Compound	Symmetry	System	Theory	Remark	Result
cubic VN(100) deposited on cubic Lu2Ti2O7(100)	-	-	ML-r2SCAN+rVV10 with HSE06 band edges	this method failed a lab check	ΦBn 0.8 eV
LiW4Os5	C2/m	(310) surface	ML-DFT-r2SCAN	-	WF 4.8 eV
SrO	Fm-3m	Sr migration by the interstitial mechanism, charge: 2, path: the easiest	ML-r2SCAN on a learned potential's paths	-	migration energy ΔEm 0.6 eV
cubic Cu3Ca2Cs2F12	#198	-	ML-DD-RSH-CAM with spin-orbit coupling	-	estimated bandgap energy 8.5 eV